2L-Nb3TeI7 by ML-r2SCAN+rVV10 (remark: this method failed a lab check) -> work of separation W_sep 0.259 J/m²
bilayer ZrO2 by ML-r2SCAN+rVV10 (remark: this method failed a lab check) -> work of separation W_sep 0.399 J/m²
2L-NbAgSb2Se6 by ML-r2SCAN+rVV10 (remark: this method failed a lab check) -> work of separation W_sep 0.335 J/m²
2L-SnZrSe6 by ML-r2SCAN+rVV10 (remark: this method failed a lab check) -> work of separation W_sep 0.309 J/m²
2L-Ta2PtSe6 by ML-r2SCAN+rVV10 (remark: this method failed a lab check) -> work of separation W_sep 0.343 J/m²
bilayer NbS2I2 (space group 12) by ML-r2SCAN+rVV10 (remark: this method failed a lab check) -> work of separation W_sep 0.225 J/m²
bilayer WS2Br2 by ML-r2SCAN+rVV10 (remark: this method failed a lab check) -> work of separation W_sep 0.231 J/m²
2L-Ta2NiTe6 by ML-r2SCAN+rVV10 (remark: this method failed a lab check) -> work of separation W_sep 0.350 J/m²
2L-GaOCl by ML-r2SCAN+rVV10 (remark: this method failed a lab check) -> work of separation W_sep 0.213 J/m²
bilayer V2Te5 (space group 15) by ML-r2SCAN+rVV10 (remark: this method failed a lab check) -> work of separation W_sep 0.350 J/m²
2L-LuHI by ML-r2SCAN+rVV10 (remark: this method failed a lab check) -> work of separation W_sep 0.247 J/m²
2L-YI3 by ML-r2SCAN+rVV10 (remark: this method failed a lab check) -> work of separation W_sep 0.171 J/m²
2L-V2PdS6 by ML-r2SCAN+rVV10 (remark: this method failed a lab check) -> work of separation W_sep 0.368 J/m²
bilayer WO2F2 by ML-r2SCAN+rVV10 (remark: this method failed a lab check) -> work of separation W_sep 0.350 J/m²
bilayer CrPS4 by ML-r2SCAN+rVV10 (remark: this method failed a lab check) -> work of separation W_sep 0.254 J/m²
bilayer Cu3Se2O6Br2 by ML-r2SCAN+rVV10 (remark: this method failed a lab check) -> work of separation W_sep 0.257 J/m²